Estimated by a model fitted to DFT

surrogate hybrid DFT (HSE06) gives the N-Te pair (N_O–Te_O) in ferroelectric orthorhombic HfO₂ a binding energy (positive if they attract) (N_O(+3) + Te_O(+2) → N_O–Te_O(+5)) of 1.1 eV.
ML-predicted hybrid DFT (HSE06) gives the P-Na pair (P_Si–Naᵢ) in 4H-SiC in P6₃mc a binding energy (positive if they attract) (Fermi level at the conduction band's bottom) of 0.29 eV.